Estimated by a model fitted to DFT

## SrMg2Sb2 (0001) (P-3m1) grown on CdS (0001)B (P6_3mc)
ML-estimated r²SCAN+rVV10 results
ideal work of separation: 1.02 J m⁻²

## Pt (100) (Fm-3m) grown on AgGaS2 (103) (I-42d)
ML-estimated r²SCAN+rVV10 results
remark: this method failed a lab check: work of separation
ideal work of separation: 2.45 J m⁻²

## Rh2P (100) (Fm-3m) grown on NbSe2 (0001) (P6_3/mmc)
ML-estimated r²SCAN+rVV10 results
ideal work of separation: 2.16 J m⁻²

## Os(0001) on NiGe(011) (MnP structure)
ML-estimated r²SCAN+rVV10 results
remark: this method has passed no lab check, and failed one on pairs that react
ideal work of separation: 3.06 J m⁻²

## IrO2 (100) (P4_2/mnm) grown on Cr3C (010) (Pnma)
ML-estimated r²SCAN+rVV10 results
ideal work of separation: 6.1 J m⁻²

## KPrO2 (10-14) (R-3m) grown on Te (10-10) (P3_121)
ML-estimated r²SCAN+rVV10 results
ideal work of separation: 0.5 J m⁻²

## TiSi (210) (Pnma) grown on K2SnCl6 (100) (Fm-3m)
ML-estimated r²SCAN+rVV10 results
remark: this method failed a lab check: work of separation
ideal work of separation: 0.41 J m⁻²

## Si (100) (Fd-3m) grown on Ga2AsP (100) (P-4m2) [zincblende (110)]
ML-estimated r²SCAN+rVV10 results
ideal work of separation: 1.74 J m⁻²

## ZrGe2 (001) (Cmcm) grown on RbF (100) (Fm-3m)
ML-estimated r²SCAN+rVV10 results
remark: this method failed a lab check: work of separation
ideal work of separation: 0.8 J m⁻²

## SiTe2 (0001) (P-3m1) grown on InF3 (0001) (R-3c)
ML-estimated r²SCAN+rVV10 results
remark: this method failed a lab check: work of separation
ideal work of separation: 0.11 J m⁻²

## Cr3C (010) (Pnma) grown on Th (111) (Fm-3m)
ML-estimated r²SCAN+rVV10 results
ideal work of separation: 3.74 J m⁻²

## Na (110) on a baddeleyite-type HfO2 (111) substrate
ML-estimated r²SCAN+rVV10 results
remark: this method failed a lab check: a work of adhesion's change between two substrates
ideal work of separation: 0.68 J m⁻²

## TmTl (100) (Pm-3m) grown on IrAs3 (100) (Im-3)
ML-estimated r²SCAN+rVV10 results
remark: this method failed a lab check: work of separation
ideal work of separation: 3.13 J m⁻²

## Mo (111) (Im-3m) grown on ZrH2 (101) (I4/mmm)
ML-estimated r²SCAN+rVV10 results
ideal work of separation: 2.85 J m⁻²

## Nb5Ge3 (110) (I4/mcm) grown on HfO2 (100) (Pca2_1)
ML-estimated r²SCAN+rVV10 results
remark: this method failed a lab check: work of separation
ideal work of separation: 2 J m⁻²

## BaTiO3 (100) (Amm2) grown on Li2S (111) (Fm-3m)
ML-estimated r²SCAN+rVV10 results
ideal work of separation: 0.9 J m⁻²

## Pd20Te7 (11-20) (R-3) grown on Pd (100) (Fm-3m)
ML-estimated r²SCAN+rVV10 results
ideal work of separation: 2.85 J m⁻²

## Fd-3m Pd13Te3(100) on Cmcm InBr(010)
ML-estimated r²SCAN+rVV10 results
remark: this method failed a lab check: work of separation
ideal work of separation: 1.43 J m⁻²

## Cmcm YGe3(010) on R-3m RbDyS2(10-11)
ML-estimated r²SCAN+rVV10 results
remark: this method failed a lab check: work of separation
ideal work of separation: 1.17 J m⁻²

## BaNbO3 (100) (Pm-3m) grown on Al (100) (Fm-3m)
ML-estimated r²SCAN+rVV10 results
ideal work of separation: 1.64 J m⁻²

## Al (111) (Fm-3m) grown on Y5Si3 (0001) (P6_3/mcm)
ML-estimated r²SCAN+rVV10 results
ideal work of separation: 2.02 J m⁻²

## P63/mmc AlTi4N3(0001) on P63/mmc WSe2(0001)
ML-estimated r²SCAN+rVV10 results
remark: this method failed a lab check: work of separation
ideal work of separation: 1.68 J m⁻²

## Cr3C (001) (Pnma) grown on TiSi2 (001) (Cmcm)
ML-estimated r²SCAN+rVV10 results
ideal work of separation: 4.69 J m⁻²

## NdGa2 (0001) (P6/mmm) grown on SrMg2As2 (0001) (P-3m1)
ML-estimated r²SCAN+rVV10 results
remark: this method failed a lab check: work of separation
ideal work of separation: 1.68 J m⁻²

## W(110) on Sr-ended SrZrO3(010) (orthorhombic perovskite structure)
ML-estimated r²SCAN+rVV10 results
remark: this method failed a lab check: a work of adhesion's change between two substrates
ideal work of separation: 1.25 J m⁻²

## P-3m1 MgO2H2(0001) on Fm-3m PbF2(111)
ML-estimated r²SCAN+rVV10 results
ideal work of separation: 0.37 J m⁻²

## R-3 Pd20Te7(11-20) on Fm-3m Al(100)
ML-estimated r²SCAN+rVV10 results
ideal work of separation: 3.16 J m⁻²

## Bi2SiO5 (110) (Cmc2_1) grown on NaScO2 (0001) (R-3m)
ML-estimated r²SCAN+rVV10 results
ideal work of separation: 1.41 J m⁻²

## Pm-3m SmRh(100) on Pm-3n V3Ge(110)
ML-estimated r²SCAN+rVV10 results
ideal work of separation: 5.06 J m⁻²

## AlTi4N3 (0001) (P6_3/mmc) grown on NiSb2 (010) (Pnnm)
ML-estimated r²SCAN+rVV10 results
ideal work of separation: 2.9 J m⁻²

## TaRu (110) (P4/mmm) grown on P (010) (Cmce)
ML-estimated r²SCAN+rVV10 results
remark: this method failed a lab check: work of separation
ideal work of separation: 2.68 J m⁻²

## TiH2 (101) (I4/mmm) grown on TiO2 (101) (P4_2/mnm)
ML-estimated r²SCAN+rVV10 results
remark: this method failed a lab check: work of separation
ideal work of separation: 1.76 J m⁻²